ML-DFT-r2SCAN predicts that AlNaSi2O6 (C2/c, No. 15) has a shear modulus of 92 GPa.
ML-DFT-r2SCAN predicts that HgLa3O2 (P4mm, No. 99) has a shear modulus of 24 GPa.